None of the values below was calculated or measured; each is a machine-learned estimate of what the named method would yield. Some random noise has been added.

When the Pt (111)/rutile-type TiO2 (110) interface after the addition of Mn impurities at 9.1e14 cm⁻² (remark: not checked against measurements) is treated with ML-estimated r2SCAN, the film-substrate work of separation (including relaxation, with the impurity remaining on the surface where it is more stable) is about 1.9 J/m².
Going by ML-estimated r2SCAN+rVV10, the relaxed work of adhesion for tetragonal zirconia-type HfO2 (101) covered first with 3.0e14 atoms/cm² of H and then with Mo (110) (remark: this method failed a lab check: a work of adhesion's change between two substrates) should be 1.7 J/m².
The ML-estimated HSE06 result for the binding energy of the added interstitial of interstitial Cu trapped by the dopant-decorated vacancy Ge4V in diamond cubic Si (Fd-3m) (remark: all defects neutral) is about 3.22 eV.
Question: For the interface between Ir (001) and Bi2O3 (010) containing Cl at an areal density of 4.1 nm^-2 (remark: not checked against measurements), what is the work of adhesion (energy per area to part the interface into relaxed surfaces, leaving the impurity where the energy is lower) in ML-estimated r2SCAN? Answer: 0.4 J/m².
In the case of the Sb2SnV complex in diamond-cubic germanium (Fd-3m), the total binding energy (energy released on assembling the neutral cluster from isolated neutral defects) from ML-estimated HSE06 is 3.9 eV.
The separation energy per unit area (after relaxation, impurity kept on the side that minimizes the energy) obtained with ML-estimated r2SCAN for an interface holding 3.0 N atoms per square nanometre between CuZn (110) and GaN (10-10) (remark: not checked against measurements) is 1.7 J/m².
